# Output of a DFT surrogate for real and hypothetical materials

Q: What does ML-r2SCAN meta-GGA give for tetragonal ErNiB4 (erbium nickel boride) [I4/mmm, no. 139]?
A: The ω_p,min is 2.35 eV.

Q: What does ML-r2SCAN meta-GGA give for rhombohedral Ir3PdIn4 intermetallic [R-3m, no. 166]?
A: The ω_p,min is 4.52 eV.

Task: estimate the ML-r2SCAN meta-GGA result for tetragonal CaIrLa2In intermetallic [P4/mmm, no. 123].
Answer: ω_p,min 2.87 eV

Task: estimate the ML-r2SCAN meta-GGA result for UAu4Ge2 [Cmce].
Answer: ω_p,min 2.45 eV

Q: What does ML-r2SCAN meta-GGA give for tetragonal Ba2NiZn7 intermetallic [P-4m2, no. 115]?
A: The ω_p,min is 3.17 eV.

Q: What does ML-r2SCAN meta-GGA give for orthorhombic Sc5Sn2Sb2 (scandium tin antimonide) [Cmce, no. 64]?
A: The ω_p,min is 1.40 eV.

Task: estimate the ML-r2SCAN meta-GGA result for tetragonal CaSc2Ag3 intermetallic [P4/mmm, no. 123].
Answer: ω_p,min 3.73 eV

Task: estimate the ML-r2SCAN meta-GGA result for hexagonal Ti6CeSe2 (titanium cerium selenide) [P-62m, no. 189].
Answer: ω_p,min 1.59 eV

Q: What does ML-r2SCAN meta-GGA give for K2Eu2TlO6 [P3c1]?
A: The ω_p,min is 0.14 eV.

Task: estimate the ML-r2SCAN meta-GGA result for tetragonal NiAgIn4 intermetallic [P4/mmm, no. 123].
Answer: ω_p,min 6.57 eV

Q: What does ML-r2SCAN meta-GGA give for tetragonal Y2V6CuAs6Pt4 [P-4m2, no. 115]?
A: The ω_p,min is 0.88 eV.

Q: What does ML-r2SCAN meta-GGA give for tetragonal Ca2NiIr3Si4 (calcium nickel iridium silicide) [P-4m2, no. 115]?
A: The ω_p,min is 2.44 eV.

Task: estimate the ML-r2SCAN meta-GGA result for orthorhombic Ti2Si3Al3 [Pmmm, no. 47].
Answer: ω_p,min 4.88 eV

Q: What does ML-r2SCAN meta-GGA give for CuMnIrS4 [Imma]?
A: The ω_p,min is 0.73 eV.

Task: estimate the ML-r2SCAN meta-GGA result for orthorhombic Fe2Co5Ge (iron cobalt germanide) [Pbam, no. 55].
Answer: ω_p,min 4.27 eV

Task: estimate the ML-r2SCAN meta-GGA result for orthorhombic TaIrRhCu intermetallic [Pmmm, no. 47].
Answer: ω_p,min 3.08 eV

Q: What does ML-r2SCAN meta-GGA give for orthorhombic Y6Cr5Au intermetallic [Immm, no. 71]?
A: The ω_p,min is 1.99 eV.

Task: estimate the ML-r2SCAN meta-GGA result for tetragonal Ni2Ga5 intermetallic [P4/mbm, no. 127].
Answer: ω_p,min 3.75 eV

Task: estimate the ML-r2SCAN meta-GGA result for V4SnGaSb2 [P-6m2].
Answer: ω_p,min 1.40 eV

Task: estimate the ML-r2SCAN meta-GGA result for orthorhombic CaFe4Ge6 (calcium iron germanide) [Fmm2, no. 42].
Answer: ω_p,min 0.72 eV

Task: estimate the ML-r2SCAN meta-GGA result for CaMg2Zn3Ag6Pt10 [P2/m].
Answer: ω_p,min 4.88 eV

Q: What does ML-r2SCAN meta-GGA give for tetragonal MnNi2AuN (manganese nickel gold nitride) [P4/mmm, no. 123]?
A: The ω_p,min is 2.61 eV.

Q: What does ML-r2SCAN meta-GGA give for Y7Ni2Sn2 [Imm2]?
A: The ω_p,min is 1.02 eV.

Task: estimate the ML-r2SCAN meta-GGA result for trigonal ScMg3Co8 intermetallic [P3m1, no. 156].
Answer: ω_p,min 4.25 eV

Task: estimate the ML-r2SCAN+rVV10 result for Ca4Ni14Pt7S45 [I-42m].
Answer: ω_p,min 0.77 eV

Task: estimate the ML-r2SCAN meta-GGA result for orthorhombic Sc9NiS2 (scandium nickel sulfide) [Cmme, no. 67].
Answer: ω_p,min 1.17 eV

Q: What does ML-r2SCAN meta-GGA give for tetragonal Sc4Ge3Rh [I4/mmm, no. 139]?
A: The ω_p,min is 2.38 eV.

Task: estimate the ML-r2SCAN meta-GGA result for Y2CoP [Amm2].
Answer: ω_p,min 1.22 eV

Task: estimate the ML-r2SCAN meta-GGA result for orthorhombic La2MgMo2 intermetallic [Immm, no. 71].
Answer: ω_p,min 2.69 eV

Q: What does ML-r2SCAN meta-GGA give for Ti6PdIr [Cmmm]?
A: The ω_p,min is 2.50 eV.

Q: What does ML-r2SCAN meta-GGA give for Zr3Ni2Al4 [C2/m]?
A: The ω_p,min is 2.33 eV.

Task: estimate the ML-r2SCAN meta-GGA result for trigonal ScTi2In4BOs [P-3m1, no. 164].
Answer: ω_p,min 1.97 eV